Surrogate-model predictions

We ran ML-HSE on As on C's site next to a vacancy of Si in 4H-SiC (space group P63mc) and found that its binding energy (positive if they attract) (As_C(+1) + v_Si(-4) → As_C–v_Si(-3)) is 4.03 eV.

We ran ML-predicted HSE on a pair made of a Cd-for-Hf substitution and an In-for-Hf substitution in m-HfO$_{2}$ and found that its binding energy (positive if they attract) (Fermi level at mid-gap) is -0.32 eV.

When Sb on Ga's site next to Sn on Ga's site in wurtzite GaN (space group P63mc) is calculated with surrogate HSE, the binding energy (positive if they attract) (Fermi level at the valence band's top) is -0.92 eV.

We ran estimated HSE on a pair made of a Sr-for-Si substitution and the K interstitial in alpha-quartz SiO$_{2}$ (space group P3$_{2}$21) and found that its binding energy (positive if they attract) (Sr_Si(-1) + K_i(+1) → Sr_Si–K_i(0)) is 1.99 eV.

We ran estimated HSE on a pair made of a Be-for-Al substitution and the Cl interstitial in wurtzite AlN (space group P6$_{3}$mc) and found that its binding energy (positive if they attract) (Fermi level at the conduction band's bottom) is 0.19 eV.